Approximate values: calculated results with some random noise added.

In approximate DFT-r2SCAN, the interface segregation energy with respect to a bulk-like site in In0.5Al0.5P associated with Zn substituting for Al, Ga or In at the In0.5Al0.5P/In0.5Ga0.5P(001) interface (1.55×10¹⁴ cm⁻²) is -0.23 eV.
Next is interstitial sodium at the interface of GaAs grown on (001)-oriented germanium (0.78×10¹⁴ cm⁻²), where approximate DFT-r2SCAN puts the interface segregation energy with respect to a bulk-like site in GaAs at about -0.17 eV.
With the approximate r²SCAN+rVV10 with HSE06 band edges functional, the CBM of the film relative to the substrate for R-3c Ga2O3(0001) on P63/mmc BN(0001) works out to -1.11 eV.
For Al on Ge's site next to F on O's site in α-quartz GeO2 (P3121) (remark: Al_Ge–F_O(-2) is lower with its parts further apart), the (2−/0) transition level above the valence band expected from approximate DFT-r2SCAN is 4.33 eV.
The binding energy of the complex for neutral pair from neutral constituents (> 0 is attractive) that approximate DFT-HSE06 assigns to S on P's site next to Sn on In's site in zinc-blende InP (F-43m) is about -0.43 eV.
Approximate r²SCAN+rVV10 with HSE06 band edges | a HfO2(001) [P4_2/nmc]/RbLaSe2(11-20) [R-3m] junction | VBM of the film relative to the substrate | -3.40 eV
Property: binding energy of the complex for B_Si^- + B_Si^0 ⇌ (B_Si-B_Si)^- (> 0 is attractive); system: B on Si's site next to B on Si's site in beta-Si3N4 (P63/m); approximate PBE0 value: about 0.63 eV.
For the (O_i–Ga_Si) defect complex in 4H-SiC, the binding energy of the complex for Ga_Si^- + O_i^+ ⇌ (Ga_Si-O_i)^0 (> 0 is attractive) at the approximate DFT-HSE06 level of theory is 1.16 eV.
For Se in place of As at the interface of In0.5Al0.5As on In0.5Ga0.5As(001) (0.72×10¹⁴ per cm²), we find the approximate DFT-r2SCAN interface segregation energy with respect to a bulk-like site in In0.5Ga0.5As to be about 0.06 eV.
